# Values estimated by a neural network for possibly hypothetical materials

The Si–Ir antisite pair in IrSi (Pnma) (charge: 0) was studied in ML-r2SCAN, where its formation energy of a close antisite pair equals 3.37 eV. Within ML-r2SCAN, a (20-21)-oriented Sc10P3Pd3 surface (P-62m) is found to have a γ_surf of 1.36 J/m^2.